Estimated by a model fitted to DFT

* C (Fd-3m), As on C's site next to interstitial Co: estimated HSE binding energy (positive if they attract) (As_C(0) + Co_i(-1) → As_C–Co_i(-1)) 2.17 eV
* hexagonal La2O3 (P-3m1), Ga on La's site next to Si on La's site: ML-estimated HSE binding energy (positive if they attract) (Ga_La(-2) + Si_La(-1) → Ga_La–Si_La(-3)) 0.44 eV
* ferroelectric orthorhombic HfO2, Zr replacing Hf neighboring Si replacing O: estimated HSE binding energy (positive if they attract) (Si_O(+6) + Zr_Hf(0) → Si_O–Zr_Hf(+6)) 0.07 eV
* α-GaN, Zr replacing Ga neighboring Fe replacing Ga: estimated HSE binding energy (positive if they attract) (Fermi level at the conduction band's bottom) 0.71 eV
* 3C-SiC (F-43m), N on C's site next to S on C's site: surrogate HSE binding energy (positive if they attract) (N_C(+1) + S_C(+2) → N_C–S_C(+3)) -0.94 eV
* fluorite CaF2, Na in an interstitial position neighboring P replacing Ca: ML-HSE binding energy (positive if they attract) (P_Ca(-3) + Na_i(-1) → P_Ca–Na_i(-4)) 2.47 eV
* β-Si3N4, Hf hopping between interstitial positions, +4 charge state: ML-estimated r²SCAN migration barrier 0.74 eV
* cubic BAs (F-43m), Cd on B's site next to P on As's site: ML-predicted HSE binding energy (positive if they attract) (Cd_B(+1) + P_As(0) → Cd_B–P_As(+1)) 0.55 eV
* zinc blende GaAs (F-43m), Se replacing As neighboring Nb replacing Ga: ML-HSE (remark: shallow levels aren't counted) transition level above valence band (+2/+1) 0.16 eV
* Si-I, Co in an interstitial position neighboring Se on a lattice site: ML-estimated HSE binding energy (positive if they attract) (Se_Si(0) + Co_i(+1) → Se_Si–Co_i(+1)) 0.56 eV
* C-type Sc2O3, Fe in an interstitial position neighboring Te replacing O: surrogate HSE binding energy (positive if they attract) (Te_O(0) + Fe_i(+2) → Te_O–Fe_i(+2)) 0.7 eV
* hexagonal BN, Lu hopping between interstitial positions, +3 charge state: estimated r²SCAN migration barrier 0.84 eV
* zinc blende ZnS, Co in an interstitial position neighboring Li replacing Zn: ML-predicted HSE binding energy (positive if they attract) (between neutral defects) 3.91 eV
* anatase TiO2 (I41/amd), C on O's site next to Mo on Ti's site: surrogate HSE binding energy (positive if they attract) (C_O(+1) + Mo_Ti(+1) → C_O–Mo_Ti(+2)) 0.67 eV
* wurtzite AlN (P63mc), Se on N's site next to interstitial Li: surrogate HSE (remark: shallow levels aren't counted) transition level above valence band (+1/0) 4.65 eV
* 2H-WS2 (P63/mmc), Ta on W's site next to interstitial Ni: estimated HSE binding energy (positive if they attract) (Fermi level at mid-gap) 0.5 eV
* MgO (Fm-3m), As on O's site next to Li on Mg's site: ML-estimated HSE binding energy (positive if they attract) (As_O(0) + Li_Mg(-1) → As_O–Li_Mg(-1)) 0.47 eV
* bixbyite Y2O3, Ni hopping between interstitial positions, +1 charge state: surrogate HSE migration barrier 0.94 eV
* zinc blende InP (F-43m), Zn replacing In neighboring B replacing In: estimated HSE binding energy (positive if they attract) (B_In(0) + Zn_In(-1) → B_In–Zn_In(-1)) -0.05 eV
* theta-Al2O3 (C2/m), C on O's site next to interstitial O: surrogate HSE (remark: shallow levels aren't counted) transition level below conduction band (+4/+3) 5.94 eV
* wurtzite ZnO (P63mc), Fe in an interstitial position neighboring Zr replacing Zn: surrogate HSE (remark: shallow levels aren't counted) transition level below conduction band (+4/+3) 1.89 eV
* Si2N2O (Cmc21), In replacing Si neighboring C replacing O: ML-HSE binding energy (positive if they attract) (C_O(-2) + In_Si(-1) → C_O–In_Si(-3)) -1.39 eV
* beta-Ga2O3, Cu in an interstitial position neighboring Cl in an interstitial position: estimated HSE (remark: shallow levels aren't counted) transition level above valence band (+1/0) 3.14 eV
* monoclinic ZrO2 (P21/c), interstitial C next to interstitial Ni: ML-predicted HSE (remark: shallow levels aren't counted) transition level above valence band (+2/+1) 2.76 eV